- Al(111)/BiOBr monolayer contact: ML-r2SCAN+rVV10 energy per unit area to separate the interface into unrelaxed slabs 0.3 J m⁻²
- Bi(01-12)/SnS monolayer contact: ML-r2SCAN+rVV10 energy per unit area to separate the interface into unrelaxed slabs 0.4 J m⁻²
- Os(0001)/WS$_{2}$ monolayer contact: ML-r2SCAN+rVV10 energy per unit area to separate the interface into unrelaxed slabs 1.3 J m⁻²
- W(110)/MoS$_{2}$ monolayer contact: ML-r2SCAN+rVV10 energy per unit area to separate the interface into unrelaxed slabs 1.9 J m⁻²
- TiS$_{2}$/α-In$_{2}$Se$_{3}$ monolayer (octahedral In down) contact: ML-r2SCAN+rVV10 energy per unit area to separate the interface into unrelaxed slabs 0.2 J m⁻²
- Sn(101)/TiS$_{3}$ monolayer contact: ML-r2SCAN+rVV10 energy per unit area to separate the interface into unrelaxed slabs 0.4 J m⁻²
- Ca$_{2}$N/GaS monolayer contact: ML-r2SCAN+rVV10 energy per unit area to separate the interface into unrelaxed slabs 1.4 J m⁻²
- Pt(110)/PdS$_{2}$ monolayer contact: ML-r2SCAN+rVV10 energy per unit area to separate the interface into unrelaxed slabs 1.8 J m⁻²
- Al(111)/PdSe$_{2}$ monolayer contact: ML-r2SCAN+rVV10 energy per unit area to separate the interface into unrelaxed slabs 2.3 J m⁻²
- TiN(110)/Bi$_{2}$Te$_{3}$ monolayer contact: ML-r2SCAN+rVV10 energy per unit area to separate the interface into unrelaxed slabs 1.4 J m⁻²
- Ru(10-10)/h-BN monolayer contact: ML-r2SCAN+rVV10 energy per unit area to separate the interface into unrelaxed slabs 0.7 J m⁻²
- Cu(100)/WS$_{2}$ monolayer contact: ML-r2SCAN+rVV10 energy per unit area to separate the interface into unrelaxed slabs 0.9 J m⁻²
- monolayer MoTe2 on Ti2CCl2: ML-r2SCAN+rVV10 energy per unit area to separate the interface into unrelaxed slabs 0.3 J m⁻²
- VSe$_{2}$/SnSe$_{2}$ monolayer contact: ML-r2SCAN+rVV10 energy per unit area to separate the interface into unrelaxed slabs 0.3 J m⁻²
- 1T-TaSe$_{2}$/arsenene monolayer contact: ML-r2SCAN+rVV10 energy per unit area to separate the interface into unrelaxed slabs 0.3 J m⁻²
- monolayer TiS3 on TiTe2: ML-r2SCAN+rVV10 energy per unit area to separate the interface into unrelaxed slabs 0.3 J m⁻²
- MoSi$_{2}$(110)/h-BN monolayer contact: ML-r2SCAN+rVV10 energy per unit area to separate the interface into unrelaxed slabs 0.4 J m⁻²
- Pb(110)/InSe monolayer contact: ML-r2SCAN+rVV10 energy per unit area to separate the interface into unrelaxed slabs 0.4 J m⁻²
- RuAl(110)/h-BN monolayer contact: ML-r2SCAN+rVV10 energy per unit area to separate the interface into unrelaxed slabs 0.4 J m⁻²
- Zn(0001)/α-In$_{2}$Se$_{3}$ monolayer (octahedral In down) contact: ML-r2SCAN+rVV10 energy per unit area to separate the interface into unrelaxed slabs 0.5 J m⁻²
- Pt(100)/PbI$_{2}$ monolayer contact: ML-r2SCAN+rVV10 energy per unit area to separate the interface into unrelaxed slabs 1.5 J m⁻²
- monolayer GaS on ZrTe2: ML-r2SCAN+rVV10 energy per unit area to separate the interface into unrelaxed slabs 0.2 J m⁻²
- ZrC(100)/MoSSe monolayer (S side down) contact: ML-r2SCAN+rVV10 energy per unit area to separate the interface into unrelaxed slabs 0.6 J m⁻²
- Cr(110)/SnO monolayer contact: ML-r2SCAN+rVV10 energy per unit area to separate the interface into unrelaxed slabs 1.8 J m⁻²
- monolayer GaSe on ZrSiS: ML-r2SCAN+rVV10 energy per unit area to separate the interface into unrelaxed slabs 0.3 J m⁻²
- TaN(100)/α-In$_{2}$Se$_{3}$ monolayer (octahedral In down) contact: ML-r2SCAN+rVV10 energy per unit area to separate the interface into unrelaxed slabs 2.9 J m⁻²
- monolayer PtTe2 on Ti2CCl2: ML-r2SCAN+rVV10 energy per unit area to separate the interface into unrelaxed slabs 0.2 J m⁻²
- Bi(01-12)/PtS$_{2}$ monolayer contact: ML-r2SCAN+rVV10 energy per unit area to separate the interface into unrelaxed slabs 0.4 J m⁻²
- Cu$_{3}$Au(111)/MoS$_{2}$ monolayer contact: ML-r2SCAN+rVV10 energy per unit area to separate the interface into unrelaxed slabs 0.8 J m⁻²
- Sn(100)/GeSe monolayer contact: ML-r2SCAN+rVV10 energy per unit area to separate the interface into unrelaxed slabs 0.5 J m⁻²
- NiSi$_{2}$(111)/GeS monolayer contact: ML-r2SCAN+rVV10 energy per unit area to separate the interface into unrelaxed slabs 1.1 J m⁻²
- monolayer PdSe2 on RuAl(110): ML-r2SCAN+rVV10 energy per unit area to separate the interface into unrelaxed slabs 3.6 J m⁻²